SiO2(100) (P41212)/MoTe2(0001) (P63/mmc) heterojunction by ML-r2SCAN+rVV10 with HSE06 band edges => E_v(SiO2) - E_v(MoTe2) -3.40 eV
KAuO2(001) (Pmmm)/FeBO3(0001) (R-3c) heterojunction by ML-r2SCAN+rVV10 with HSE06 band edges => E_v(KAuO2) - E_v(FeBO3) 1.88 eV